# A fitted model's guesses for known or invented materials (not calculations)

According to ML-r2SCAN+rVV10, the Pb(110)/1L-MoSSe (S side down) contact has an unrelaxed W_sep of 0.48 J/m^2.